Estimates for ideal, clean interfaces

Cu(111) (Fm-3m) on an InGaSb2(112) (P-4m2) [zincblende (110)] substrate by ML-r2SCAN+rVV10 (remark: this method failed a lab check: work of separation) => work of separation 1.59 J/m²
MgCu2(100) (Fd-3m) on a HfZrO4(101) (P-1) [baddeleyite (-101)] substrate by ML-r2SCAN+rVV10 (remark: this method failed a lab check: work of separation) => work of separation 1.47 J/m²